Machine-learning estimates, not calculations

| crystal | space group | system | method | remark | result |
|---|---|---|---|---|---|
| BAs | F-43m | Ta migration by the interstitial mechanism, zinc-blende, charge +1 | estimated r2SCAN | - | hopping barrier for long-range diffusion 2.71 eV |
| rock-salt MgO | - | interstitial Cl beside a S_O substitution | estimated HSE06 | - | association energy for S_O(0) + Cl_i(0) → S_O–Cl_i(0) 0.35 eV |
| monoclinic HfO2 | - | nearest-neighbor pair of Mg replacing a Hf atom and Li substituting for Hf | surrogate HSE06 | - | binding energy of the neutral pair 1.12 eV |
| monoclinic ZrO2 | - | Al on Zr's site next to interstitial Cl | ML-HSE06 | shallow levels aren't counted | energy of the -1/-2 transition below the conduction band bottom 1.24 eV |
| diamond-cubic Ge | Fd-3m | Al occupying one Ge site and Pd occupying one Ge site on neighbouring sites | ML-HSE06 | shallow levels aren't counted | ε(0/-1) above the valence band maximum 0.26 eV |
| zircon-type ZrSiO4 | - | Ca_Zr-In_Si complex | ML-estimated HSE06 | shallow levels aren't counted | -1/-2 thermodynamic level (from VBM) 1.44 eV |
| zinc-blende BN | - | Mg atom occupying a B site beside a C atom occupying a N site | estimated HSE06 | shallow levels aren't counted | thermodynamic charge transition level (+2/+1) from the valence band 0.39 eV |
| α-quartz SiO2 | - | complex of a sulfur atom occupying an oxygen site and antimony substituting for silicon | surrogate HSE06 | shallow levels aren't counted | E(+4/+3) − E_VBM 0.03 eV |
| HfSiO4 | I41/amd | complex of substitutional Al on the Si sublattice and a vacant Si site | estimated HSE06 | - | binding energy of the pair in charge state 0 0.74 eV |
| 3C-SiC | - | Cu_Si bound to a nearest-neighbour Si vacancy, q = +1 | surrogate HSE06 | - | long-range migration barrier 4.82 eV |
| HfZrO4 | Pc | Na on the Zr site paired with a Ta atom occupying a Zr site, an ordered alloy | surrogate HSE06 | - | binding energy (positive if they attract) (Fermi level at mid-gap) 0.63 eV |
| zinc-blende GaAs | - | one Nb atom in place of a host Ga atom in the first coordination shell of Mg occupying one Ga site | ML-HSE06 | - | neutral binding energy 1.06 eV |
| Ga2O3 | C2/m | 0 state of the Mo_Ga-V_Ga pair, β-phase | estimated r2SCAN | - | energy barrier for diffusion (excluding formation) 2.79 eV |
| rhombohedral LiTaO3 | R3c, rhombohedral | vanadium diffusing interstitially, +2 charge state | ML-estimated DFT-HSE06 | - | migration barrier 2.11 eV |
| anatase (TiO2) | - | single La atom replacing Ti and C on the O sublattice on neighbouring sites | ML-predicted HSE06 | - | binding energy (attraction positive) for C_O(+1) + La_Ti(-1) → C_O–La_Ti(0) 0.39 eV |
| bixbyite indium oxide | Ia-3 | defect pair of vanadium at an interstitial site and a Re dopant on an In site | ML-predicted DFT-HSE06 | - | pairing energy (energy released on pairing) for (Re<sub>In</sub>-vanadium<sub>i</sub>)<sup>+2</sup> from Re<sub>In</sub><sup>+1</sup> + vanadium<sub>i</sub><sup>+1</sup> 0.32 eV |